# Machine-learning estimates for real and hypothetical materials

[ML-r²SCAN on a learned potential's paths] Cu2SrGeS4 (I-42m), Cu vacancy migration, ion charge: 1, path: the easiest: migration barrier = 0.8 eV
[ML-HSE06 on a learned potential's paths] SrNb2O6 (C222), Sr vacancy migration, ion charge: 2, path: the easiest: migration barrier = 2.5 eV